tetragonal LiLa₂InN [P4/mmm] by ML-r2SCAN+rVV10 -> ħω_p 3.26 eV
tetragonal Co₂NiInN [P4/mmm] by ML-r²SCAN -> ħω_p 2.65 eV
Sr2Ag2Ge [C2/m] by ML-r²SCAN -> ħω_p 2.10 eV
MgHfZnIn [Pmmm] by ML-r²SCAN -> ħω_p 4.74 eV
orthorhombic Mg₃Ir₂In [Cmmm] by ML-r²SCAN -> ħω_p 5.22 eV
orthorhombic La₅Ga [Cmmm] by ML-r²SCAN -> ħω_p 3.26 eV
SrTi6Ag6 [Immm] by ML-r²SCAN -> ħω_p 2.33 eV
orthorhombic Y₅Sn₂Si₂ [Cmce] by ML-r²SCAN -> ħω_p 1.88 eV
cubic Mg₁₃Al₁₆ [I-43m] by ML-r²SCAN -> ħω_p 4.62 eV
hexagonal Ta₃Ni₃MoIr₇ [P6₃/mmc] by ML-r²SCAN -> ħω_p 2.98 eV
orthorhombic Y₅Sn [Cmmm] by ML-r²SCAN -> ħω_p 2.29 eV
orthorhombic YRhCo [Cmcm] by ML-r²SCAN -> ħω_p 3.21 eV
Mg6Pd5 [Cmmm] by ML-r²SCAN -> ħω_p 6.01 eV
rhombohedral ErPdAl₄Si₂ [R-3m] by ML-r2SCAN, from the Fermi surface -> direction-averaged plasma frequency 3.99 eV
tetragonal ScTi₂FeCu₂ [P4/nmm] by ML-r²SCAN -> ħω_p 3.53 eV
monoclinic Au₃SiGe₂ [Pm] by ML-r²SCAN -> ħω_p 5.42 eV